Approximate values: calculated results with some random noise added.

For reference, the approximate HSE06 metastable E(2-/3-) - E_VBM for B on Be's site in wurtzite BeO (P63mc) is about 8.60 eV.
The predicted metastable E(1-/2-) - E_VBM for a nearest-neighbor Li_{Mg}–Hᵢ pair in MgO (magnesium oxide), using approximate r²SCAN, is 4.56 eV.
In the approximate r²SCAN description of S on O's site next to Si on Ga's site in β-Ga2O3 (C2/m) (remark: S_O–Si_Ga(+7) may not be converged; the host may rearrange around S_O–Si_Ga(+7)), the metastable E(7+/6+) - E_VBM is about -0.35 eV.
With the approximate HSE06 functional, the metastable E(1+/0) - E_VBM for Ge on Si's site next to O on N's site in β-Si3N4 (P63/m) works out to about 3.4 eV.
In this work, the metastable E(1-/2-) - E_VBM for F on O's site next to Sr on Hf's site in HfO2 (Pca21) at the approximate HSE06 level is 5.70 eV.
